According to ML-HSE, In₂La₅PuS₁₅Sc₂ (Cm) has an electronic permittivity of 6.34. At the ML-HSE level, Br₈Ca₃Cd (Ibam) shows an electronic permittivity of 3.17. According to ML-r²SCAN, O₇Sr₂V₂ (Cmc2₁) has an electronic permittivity of 4.73. According to ML-r²SCAN and HSE06, Ca₂O₆OsW (P2₁/c) has an electronic permittivity of 6.90. At the ML-r²SCAN level, C₃Ir₂O₁₂PbZr₂ (P-1) shows an electronic permittivity by r2SCAN of 4.92. According to ML-HSE, CaF₆Hf (P4₂mc) has an electronic permittivity of 1.91. At the ML-HSE level, MnO₄Pr (I4₁/amd) shows an electronic permittivity of 3.93. According to ML-r²SCAN, BiLi₃Se₃ (P2₁3) has an electronic permittivity by r2SCAN of 6.80. At the ML-HSE level, Se₄SnTh₃ (R3c) shows an electronic permittivity of 14.1. At the ML-HSE level, Mo₃S₈W (P-6m2) shows an electronic permittivity of 11.0. According to ML-HSE, GaGeP (C2/c) has an electronic permittivity of 11.5. According to ML-r²SCAN+rVV10 and PBEsol+U, I₈K₃Na₃Sn (R-3m) has an electronic permittivity of 3.70. At the ML-r²SCAN level, C₄H₇BF₂N₂O₂ (P2₁/c) shows an electronic permittivity by r2SCAN of 2.38. At the ML-r²SCAN level, Dy3S2Cl5 (Pnma) shows an electronic permittivity of 4.41. At the ML-HSE level, F₁₅Ge₂Sr₃Zn (P1) shows an electronic permittivity of 2.19. At the ML-HSE level, AgCr₃Gd₈O₁₆Tl (R-3c) shows an electronic permittivity of 4.94.